Estimates, from a fitted model

# ML-estimated lattice constant c [Å]; ML-estimated rigidity modulus [gigapascals]; ML-estimated bulk modulus B [gigapascals]; ML-estimated formation enthalpy [eV/atom]
CrTa$_3$Te$_6$ [P6$_3$22, No. 182], 10.73 34.3 63 -0.48
Ru$_6$Cr$_{14}$Na$_3$O$_{36}$ [R$\bar{3}$c, No. 167], 15.73 83 189 -1.97
Sn$_{0.59}$Al$_{0.41}$O$_2$ [P4$_2$/mnm, No. 136], 6.99 117 223 -2.42
Na$_{0.34}$K$_{0.66}$Ag$_2$PS$_4$ [I$\bar{4}$2m, No. 121], 9.17 15.0 44.6 -0.58
CaSrAsF [P4/nmm, No. 129], 11.85 29.3 48.9 -2.43
Er5InZn2 [#140], 8.89 31.9 58 -0.40
NiPdSi [P4/nmm, No. 129], 5.44 68 183 -0.60
CrFe$_3$O$_8$Sr$_2$ [P4/mmm, No. 123], 8.81 62 131 -2.32
Rb2NiC2 [P-3m1], 5.80 13.7 30.5 0.03
Ga$_2$Rb [P6/mmm, No. 191], 8.93 16.8 29.5 -0.20
RbDySe2 [R-3m], 24.61 24.3 39.8 -1.97
CeMg2Se9 [P63/mmc], 11.48 16.7 33.9 -0.96
GaH$_9$C$_3$ [P4$_2$/n, No. 86], 5.69 5.5 9.0 -0.05
SmMn2Si0.51Ge1.49 [I4/mmm], 11.28 63 95 -0.59
CaV$_5$Tl$_4$ClO$_{15}$ [P4, No. 75], 5.83 17.0 36.3 -2.13
Bi$_5$TiCe$_3$ [P6$_3$/mcm, No. 193], 6.11 26.6 61 -0.85
NaCr0.7Sc0.3Se2 [R-3m], 22.78 29.3 51 -1.20
Cs$_2$P$_3$S$_8$ [P4bm, No. 100], 7.37 6.5 11.7 -0.73
TlHS [I4/m, No. 87], 5.42 6.9 15.2 -0.22
FeYPO [P4/nmm, No. 129], 7.98 62 115 -2.13
Zr$_3$Er$_5$S$_{16}$As$_{12}$ [P$\bar{6}$2m, No. 189], 8.37 31.2 56 -1.23
As18Zr11 [I-42d], 7.03 62 120 -1.04
Nb$_2$Ge$_{0.4}$As$_{0.6}$C [P6$_3$/mmc, No. 194], 13.34 116 209 -0.71
Ba$_{0.86}$Sr$_{0.14}$MnO$_3$ [P6$_3$/mmc, No. 194], 8.66 54 110 -2.59